Estimated by a model fitted to DFT

When Ti6O(10-10) deposited on zinc(0001) is calculated with ML-predicted r²SCAN+rVV10, the work of separation is 3.16 J/m². We ran ML-predicted r²SCAN+rVV10 on ruthenium dioxide (110) deposited on sodium antimonide (0001) (remark: this method failed a lab check: work of separation) and found that its work of separation is 1.39 J/m². When I-4 Ni3P(110) on I4/mmm Y2BiO2(101) is calculated with ML-predicted r²SCAN+rVV10, the work of separation is 1.36 J/m². When Fm-3m Co(111) on Pnma BaCu2Se2(101) is calculated with ML-predicted r²SCAN+rVV10 (remark: this method failed a lab check: work of separation), the work of separation is 1.94 J/m². When Pnma SrNbO3(100) on P-6m2 NbN(10-11) is calculated with ML-predicted r²SCAN+rVV10, the work of separation is 3.01 J/m². When Sn(100) on NiGe(111) (MnP structure) is calculated with ML-predicted r²SCAN+rVV10 (remark: this method has passed no lab check, and failed one on pairs that react), the work of separation is 1.35 J/m². When Fm-3m Ca(111) on Fm-3m ZrB12(111) is calculated with ML-predicted r²SCAN+rVV10, the work of separation is 3.39 J/m². We ran ML-predicted r²SCAN+rVV10 on Ti8C5(01-12) deposited on SrGa4(112) and found that its work of separation is 2.44 J/m². We ran ML-predicted r²SCAN+rVV10 on potassium peroxide (110) deposited on beryllium fluoride (10-11) and found that its work of separation is 1.24 J/m². We ran ML-predicted r²SCAN+rVV10 on Fd-3m LaNi2(110) on R-3c PrAlO3(10-14) (remark: this method failed a lab check: work of separation) and found that its work of separation is 1.8 J/m². When copper(100) deposited on lithium telluride (110) is calculated with ML-predicted r²SCAN+rVV10 (remark: this method failed a lab check: work of separation), the work of separation is 1.08 J/m². We ran ML-predicted r²SCAN+rVV10 on manganese bismuth (10-10) deposited on palladium silicide (11-21) and found that its work of separation is 1.68 J/m². We ran ML-predicted r²SCAN+rVV10 on Gd2BiO2(001) deposited on manganese antimonide (10-10) and found that its work of separation is 1.88 J/m². We ran ML-predicted r²SCAN+rVV10 on bismuth ruthenate (111) deposited on chromium aluminum carbide (0001) and found that its work of separation is 3.78 J/m². When SrPd5(10-10) deposited on cobalt digermanide (110) is calculated with ML-predicted r²SCAN+rVV10, the work of separation is 3.67 J/m². We ran ML-predicted r²SCAN+rVV10 on LaRu2(110) deposited on gallium arsenide (110) (remark: this method failed a lab check: work of separation) and found that its work of separation is 2.37 J/m².